Read every value below as a machine-learned estimate of what the stated method would give, not as a calculation or measurement. Some random noise has been added.

Here the relaxed work of separation (impurity left on the energetically preferred surface) for the Pd(001)/baddeleyite-type HfO₂(111) interface after the addition of a sheet density of 1.2e15 sulfur atoms per cm² (remark: not checked against measurements) is given by ML-predicted r2SCAN as about 0.1 J m⁻².
This section concerns a sodium–iron defect pair (Na_i–Fe_i) in rutile GeO2 (P4_2/mnm, no. 136), whose pair binding energy (energy released on pairing) for neutral defects in ML-predicted HSE06 is 0.87 eV.
Note that the ML-predicted r2SCAN bulk-to-interface transfer energy (dopant energy at the best interface site minus that in the semiconductor) for one germanium atom in place of a host Si atom at the plane of contact between TiCu₂Al and Si(111) (remark: an idealized interface) is 0.0 eV.
Using ML-predicted r2SCAN+rVV10, we find that the work of separation (relaxed, with the impurity staying on whichever surface gives the lower energy) for an interface holding 0.17 ML of carbon between Co(0001) and corundum-type In₂O₃(011̄2) (remark: this method failed a lab check: a work of adhesion's change between two substrates) is 1.7 J m⁻².
The work of separation obtained with ML-predicted r2SCAN for a layer of Cr(110) on a substrate of YAlO₃(001) with 9.0 chlorine atoms per square nanometre sandwiched between them (remark: not checked against measurements) is 0.05 J m⁻².
[ML-predicted r2SCAN] The relaxed interfacial work of separation for Nb(110) on MoO₂(010) with 3.7e14 atoms/cm² of phosphorus between them (remark: not checked against measurements) is 2.1 J m⁻².
We consider the tantalum interstitial in the interfacial region of Hf₃Si₂/Si(111) (remark: an idealized interface), for which the ML-predicted r2SCAN interface segregation energy is -2.68 eV.
As for Ta_i-Au_Si in zinc-blende SiGe (ordered alloy structure), the E_bind for neutral defects (energy released on pairing) with ML-predicted HSE06 comes out at 2.1 eV.
The binding energy (positive if they attract) (between neutral defects) that ML-predicted HSE06 assigns to the Zr-Nb pair (Zr_Si–Nb_Si) in Si-I is 2.28 eV.
ML-predicted HSE06 predicts the binding energy (positive if they attract) (between neutral defects) for manganese in an interstitial position neighboring a selenium substitutional on oxygen (Mn_i–Se_O) in IGZO (InGaZnO4) (P2/m, #10, an ordered alloy) to be -0.3 eV.
Method: ML-predicted HSE06; property: binding energy (neutral pair relative to its separate neutral parts, positive if bound); structure: bromine at a site normally held by S with a single cobalt atom replacing Mo as its nearest neighbour in monolayer MoS₂; value: 2.4 eV.
[ML-predicted r2SCAN] The energy of segregation (dopant at the optimal interface site minus dopant in the semiconductor) for an interstitial ruthenium atom at the plane of contact between amorphous Si₀.₇Ge₀.₃O₂ and Si(100) (remark: an idealized interface; a learned potential made the glass) is -0.54 eV.
For the segregation energy (minimum dopant energy over interface sites minus its energy within the semiconductor) for one gallium atom in place of a host Si atom located at the Si(100)/Er₅Si₃ boundary (remark: an idealized interface), the ML-predicted r2SCAN value is -0.8 eV.
For substitutional bismuth sitting between the Na film and the Ge(110) surface (remark: an idealized interface), we find the ML-predicted r2SCAN energy of segregation (dopant at the optimal interface site minus dopant in the semiconductor) to be -1.85 eV.
